## La₂Mg₂Al₅CrGa₆ in P4/m
ML-r²SCAN results
E_f: -0.35 eV atom⁻¹

## RbK₂Zn₂F₇ in I4/mmm
ML-r²SCAN results
E_f: -2.86 eV atom⁻¹

## ordered Ta₀.₅Nb₁.₅Te in P2₁
ML-r²SCAN results
E_f: -0.26 eV atom⁻¹

## tetraarsenic trisulfide (As₄S₃) in Pnma
ML-HSE06+D3 results
E_f: -0.10 eV atom⁻¹

## Sr₂₀Cu₅Ge₉Ru₆ in C2/m
ML-r²SCAN results
E_f: -0.35 eV atom⁻¹

## Rb6NbP4 in P63mc
ML-r2SCAN+rVV10 results
E_f: -0.56 eV atom⁻¹

## Nb₁₆SiP in P4/mbm
ML-r²SCAN results
E_f: -0.19 eV atom⁻¹

## HgTaO4Br in P-1
ML-r2SCAN+U+rVV10 results
E_f: -1.70 eV atom⁻¹